amorphous La0.6Sc0.4O1.5 on GaN | ML-r2SCAN with hybrid band edges (remark: a learned potential made the glass; this method failed a lab check) | conduction band offset (barrier for electrons) 1.73 eV
a-Ti0.8La0.2O1.63N0.18/gallium nitride | ML-r2SCAN with hybrid band edges (remark: a learned potential made the glass; this method failed a lab check) | conduction band offset (barrier for electrons) 0.64 eV